Rough figures, taken from calculations and perturbed at random.

Property: electron barrier; system: an Al(111) [Fm3̄m] contact to Cs₂TeBr₆(111) [Fm3̄m] (remark: this method failed a lab check: a barrier's change between two metals on one substrate); approximate r²SCAN+rVV10 with HSE06 band edges value: 1.1 eV.
With the approximate r²SCAN with HSE06 band edges functional, the electron barrier for YH2 on 4H-SiC(000-1) (remark: this method failed its lab check) works out to about 1.87 eV.
In this work, the electron barrier for Na/ZnO(101̄0) (remark: this method failed its lab check) at the approximate r²SCAN with HSE06 band edges level is about -0.19 eV.
As for a film of Pt₃Sn(111) on scheelite-structured CaWO₄(001), the electron barrier with approximate r²SCAN+rVV10 with HSE06 band edges comes out at about 1.34 eV.
Applied to the IrTe₂/ML ZrS₃ contact (remark: this method failed a lab check: a barrier's change between two contacts, against spectra), approximate r²SCAN+rVV10 with HSE06 band edges gives the electron barrier as about 0.4 eV.
In the case of a LaPb₃(100) [Pm3̄m] contact to BaWO₄(001) [I4₁/a] (remark: this method failed a lab check: a barrier's change between two metals on one substrate), the electron barrier from approximate r²SCAN+rVV10 with HSE06 band edges is about 0.76 eV.
For a system consisting of WSi₂/Ge(110), the approximate r²SCAN with HSE06 band edges electron barrier is 0.55 eV.
The approximate r²SCAN+rVV10 with HSE06 band edges electron barrier for a Nb₅B₆(010) [Cmmm] contact to LaSF(001) [P4/nmm] (remark: this method failed a lab check: a barrier's change between two metals on one substrate) is 0.0 eV.
With the approximate r²SCAN with HSE06 band edges functional, the electron barrier for HfB₂/GaSb(110) (remark: this method failed a lab check: a barrier's change between two contacts on one III–V crystal; this method failed a lab check: a barrier's change between two nitrides or other such compounds on Si or Ge) works out to 0.65 eV.
The approximate r²SCAN+rVV10 with HSE06 band edges prediction for the electron barrier of a Na(110) [Im3̄m] contact to InSe(0001) [P6₃/mmc] (remark: this method failed a lab check: a barrier's change between two metals on one substrate) is about -0.4 eV.
For a system consisting of VIr on ZnO(000-1) (remark: this method failed its lab check), the approximate r²SCAN with HSE06 band edges electron barrier is about 0.17 eV.
With the approximate r²SCAN with HSE06 band edges functional, the electron barrier for TiRe/4H-SiC(0001) (remark: this method failed its lab check) works out to about 1.48 eV.
Property: electron barrier; system: LuSi on Si(111), with segregated Te (remark: this method failed its lab check); approximate r²SCAN with HSE06 band edges value: 0.35 eV.
With approximate r²SCAN with HSE06 band edges, the electron barrier for Ti3SiC2 on ZnO(000-1) (remark: this method failed its lab check) is about -0.7 eV.
The value we adopt for the approximate r²SCAN with hybrid band edges electron barrier of amorphous Sc0.8Zr0.2O0.97N0.42 on 4H-SiC (remark: a learned potential made the glass; this method failed a lab check: barrier for electrons) is -0.1 eV.
The approximate r²SCAN+rVV10 with HSE06 band edges value of the electron barrier for a HoS(100) [Fm3̄m] contact to HgCdO₂(111̄) [C2/m] (remark: this method failed a lab check: a barrier's change between two metals on one substrate; 4f levels left out) is about 0.0 eV.
Modelling CoPt₃/3C-SiC(110) (remark: this method failed its lab check) with approximate r²SCAN with HSE06 band edges, one finds that the electron barrier is 0.62 eV.
